Surrogate-model predictions

According to ML-predicted r2SCAN+rVV10, Cmce Ba2PdF6(100) on F-43m HfPdSn(100) has an interface separation energy of 1.98 J m⁻².
At the ML-predicted r2SCAN+rVV10 level, Cu3Sn(001)/SrTiO3(100) (remark: this method failed a lab check: work of separation) shows an interface separation energy of 0.73 J m⁻².
At the ML-predicted r2SCAN+rVV10 level, P42/mnm MgF2(100) on I-42d CuInTe2(110) shows an interface separation energy of 0.34 J m⁻².
According to ML-predicted r2SCAN+rVV10, P6/mmm AlB2(0001) on Im-3m Fe(111) has an interface separation energy of 4.13 J m⁻².
According to ML-predicted r2SCAN+rVV10, Ni3Sn4(001)/Nb(110) has an interface separation energy of 3.22 J m⁻².
According to ML-predicted r2SCAN+rVV10, hexagonal MoS2(0001)/HfGeTe4(010) has an interface separation energy of 0.2 J m⁻².
According to ML-predicted r2SCAN+rVV10, KMgF3(100)/YN(100) has an interface separation energy of 0.69 J m⁻².
At the ML-predicted r2SCAN+rVV10 level, Fm-3m HoAs(100) on Pbcm CaNb2O4(100) (remark: this method failed a lab check: work of separation) shows an interface separation energy of 1.2 J m⁻².
According to ML-predicted r2SCAN+rVV10, LaH2(111)/YSi(010) has an interface separation energy of 1.16 J m⁻².
At the ML-predicted r2SCAN+rVV10 level, Hf(0001) bonded to CaMoO4(001) (scheelite structure) (remark: this method failed a lab check: a work of adhesion's change between two substrates) shows a work of interfacial separation per unit area of 2.91 J m⁻².
According to ML-predicted r2SCAN+rVV10, ZrPtGe(100)/PtAl(100) has an interface separation energy of 3.49 J m⁻².
According to ML-predicted r2SCAN+rVV10, PrHg(100)/Ta3AlC2(0001) has an interface separation energy of 3.04 J m⁻².